The point defect Sb_S in monoclinic P2S7 (P21/c, no. 14) (at the chemical potential limit most favorable to the defect) was studied in ML-r2SCAN+rVV10 with HSE06 band edges (remark: further charges may be stable), where its E_f(q = 0, EF = E_VBM) equals 1.89 eV.
Within ML-r2SCAN+rVV10 with HSE06 band edges, Al on Sn's site in ZnSnSb2 (I-42d) (in the growth that favours it most) (remark: further charges may be stable) is found to have an E_f(q = 0, EF = E_VBM) of 0.18 eV.
Within ML-r2SCAN with HSE06 band edges, Ti on Nb's site in LaMg2NbN4 (Pmn21) (in the growth that favours it most) (remark: further charges may be stable) is found to have an E_f(q = 0, EF = E_VBM) of 1.57 eV.
The point defect Se_Te in monoclinic Ag2CdSiTe2Se2 (C2, no. 5) (at the chemical potential limit most favorable to the defect) was studied in ML-r2SCAN+rVV10 with HSE06 band edges (remark: further charges may be stable), where its E_f(q = 0, EF = E_VBM) equals 0.00 eV.
The point defect Au_U in tetragonal K2UO4 (I4/mmm, no. 139) (at the chemical potential limit most favorable to the defect) was studied in ML-r2SCAN with HSE06 band edges (remark: further charges may be stable), where its E_f(q = 0, EF = E_VBM) equals 3.75 eV.
Within ML-r2SCAN with HSE06 band edges, the point defect As_Ge in trigonal SeGeS2 (P-3c1, no. 165) (at the chemical potential limit most favorable to the defect) (remark: further charges may be stable) is found to have an E_f(q = 0, EF = E_VBM) of 0.90 eV.
Within ML-r2SCAN with HSE06 band edges, Ga on Hf's site in BaHf2O5 (C2/m) (in the growth that favours it most) (remark: further charges may be stable) is found to have an E_f(q = 0, EF = E_VBM) of 1.52 eV.
Cl on O's site in LiInMo3O8 (P3m1) (in the growth that favours it most) was studied in ML-r2SCAN with HSE06 band edges (remark: further charges may be stable), where its E_f(q = 0, EF = E_VBM) equals 1.99 eV.
Within ML-r2SCAN with HSE06 band edges, the point defect Os_Hf in monoclinic HfO2 (P21/c, no. 14) (at the chemical potential limit most favorable to the defect) (remark: further charges may be stable) is found to have an E_f(q = 0, EF = E_VBM) of 1.99 eV.
Within ML-r2SCAN+rVV10 with HSE06 band edges, the point defect P_Ge in orthorhombic inverse perovskite Ca3GeO (Pnma, no. 62) (at the chemical potential limit most favorable to the defect) (remark: further charges may be stable) is found to have an E_f(q = 0, EF = E_VBM) of 0.78 eV.
Within ML-r2SCAN+rVV10 with HSE06 band edges, the point defect Te_Sb in triclinic ordered Sb2Se0.75S2.25 (P-1, no. 2) (at the chemical potential limit most favorable to the defect) (remark: further charges may be stable) is found to have an E_f(q = 0, EF = E_VBM) of 0.89 eV.
The point defect Sn_Sb in orthorhombic SrSbO2Cl (Cmcm, no. 63) (at the chemical potential limit most favorable to the defect) was studied in ML-r2SCAN with HSE06 band edges (remark: further charges may be stable), where its E_f(q = 0, EF = E_VBM) equals 1.10 eV.
Within ML-r2SCAN+rVV10 with HSE06 band edges, a substitutional praseodymium impurity at the indium site in In$_8$As$_7$P (F-43m) (in the growth environment that most promotes this defect) (remark: further charges may be stable) is found to have an E_f(q = 0, EF = E_VBM) of 1.90 eV.
Within ML-r2SCAN with HSE06 band edges, Si on Al's site in Cu2Al2TeSe3 (C2) (in the growth that favours it most) (remark: further charges may be stable) is found to have an E_f(q = 0, EF = E_VBM) of 1.65 eV.
Within ML-r2SCAN with HSE06 band edges, Cl on O's site in Y2WO6 (P212121) (in the growth that favours it most) (remark: further charges may be stable) is found to have an E_f(q = 0, EF = E_VBM) of 1.79 eV.
Within ML-r2SCAN with HSE06 band edges, the point defect Mg_Sr in tetragonal SrGaAlS4 (P4/nbm, no. 125) (at the chemical potential limit most favorable to the defect) (remark: further charges may be stable) is found to have an E_f(q = 0, EF = E_VBM) of 0.96 eV.
Ca vacancy in SrCaSe2 (P4/nmm) (in the growth that favours it most) was studied in ML-r2SCAN+rVV10 with HSE06 band edges (remark: further charges may be stable), where its E_f(q = 0, EF = E_VBM) equals 2.63 eV.
Substitutional Nd on the In site in HgIn$_4$P$_4$S (#160) (in the growth environment that most promotes this defect) was studied in ML-r2SCAN+rVV10 with HSE06 band edges (remark: further charges may be stable), where its E_f(q = 0, EF = E_VBM) equals 1.76 eV.
The point defect Be_B in gamma-orthorhombic B (at the chemical potential limit most favorable to the defect) was studied in ML-r2SCAN with HSE06 band edges (remark: further charges may be stable), where its E_f(q = 0, EF = E_VBM) equals 1.48 eV.
Within ML-r2SCAN with HSE06 band edges, the point defect N_P in triclinic PtSi3P2 (P1, no. 1) (at the chemical potential limit most favorable to the defect) (remark: further charges may be stable) is found to have an E_f(q = 0, EF = E_VBM) of 2.01 eV.
Within ML-r2SCAN+rVV10 with HSE06 band edges, the point defect N_S in orthorhombic InGaS3 (Cmc21, no. 36) (at the chemical potential limit most favorable to the defect) (remark: further charges may be stable) is found to have an E_f(q = 0, EF = E_VBM) of 2.77 eV.
Within ML-r2SCAN+rVV10 with HSE06 band edges, the point defect Co_Sc in orthorhombic Sc2S3 (Pnma, no. 62) (at the chemical potential limit most favorable to the defect) (remark: further charges may be stable) is found to have an E_f(q = 0, EF = E_VBM) of 1.24 eV.
Within ML-r2SCAN+rVV10 with HSE06 band edges, Si on Al's site in In7AlP8 (F-43m) (in the growth that favours it most) (remark: further charges may be stable) is found to have an E_f(q = 0, EF = E_VBM) of 1.05 eV.
Within ML-r2SCAN with HSE06 band edges, the point defect H_i in orthorhombic PbCO3 (Pnma, no. 62) (at the chemical potential limit most favorable to the defect) (remark: further charges may be stable) is found to have an E_f(q = 0, EF = E_VBM) of 2.32 eV.